Machine-learning estimates, not calculations

{"compound": "wurtzite AlN", "system": "nearest-neighbor pair of Te replacing a N atom and C on the N site", "method": "surrogate HSE06", "remark": "shallow levels aren't counted", "(+2/+1) level measured from the valence band maximum [eV]": 1.16}
{"compound": "CaF2", "system": "La interstitial [+3], fluorite-type", "method": "ML-predicted r2SCAN", "migration barrier [eV]": 3.08}
{"compound": "GaN", "space_group": "P63mc", "system": "+3 state of interstitially diffusing Re, wurtzite", "method": "ML-r2SCAN", "rate-limiting migration barrier [eV]": 1.42}
{"compound": "wurtzite BeO", "system": "B_Be-Ni_i pair", "method": "ML-HSE06", "remark": "shallow levels aren't counted", "ε(+1/-1) above the valence band maximum [eV]": 6.86}
{"compound": "bulk 2H-WS2", "system": "+2 state of Hf(i)", "method": "estimated HSE06", "migration enthalpy [eV]": 1.56}
{"compound": "Hf0.5Zr0.5O2 in hafnia's polar orthorhombic form, with Hf and Zr in alternate (001) planes", "system": "complex of beryllium substituting for hafnium and tungsten in place of one zirconium atom", "method": "surrogate HSE06", "stabilization energy of the pair in Be_Hf(-2) + W_Zr(-2) → Be_Hf–W_Zr(-4) [eV]": -0.23}
{"compound": "SiC", "system": "interstitial Nb atom, q = +1, 4H", "method": "ML-r2SCAN", "migration enthalpy [eV]": 2.88}
{"compound": "InGaZnO4", "space_group": "P2/m", "system": "O at a site normally held by Zn adjacent to B at a site normally held by Zn, an ordered alloy", "method": "surrogate HSE06", "pair binding energy (B_Zn(+1) + O_Zn(-2) → B_Zn–O_Zn(-1)) [eV]": 1.4}
{"compound": "cuprite Cu2O", "system": "one Zr atom in place of a host Cu atom adjacent to an interstitial H atom", "method": "estimated HSE06", "pair binding energy (Zr_Cu(+1) + H_i(+1) → Zr_Cu–H_i(+2)) [eV]": -0.34}
{"compound": "ZrO2", "space_group": "P42/nmc", "system": "+3 state of Cr interstitial, tetragonal", "method": "surrogate HSE06", "migration barrier [eV]": 2.4}
{"compound": "monoclinic HfO2", "system": "phosphorus substituting for oxygen next to zirconium on the hafnium site", "method": "ML-predicted HSE06", "remark": "shallow levels aren't counted", "energy of the +5/+3 transition below the conduction band bottom [eV]": 3.78}
{"compound": "SiGe", "space_group": "F-43m", "system": "vanadium migration by the interstitial mechanism, ordered zinc-blende, charge +3", "method": "estimated r2SCAN", "migration barrier [eV]": 1.31}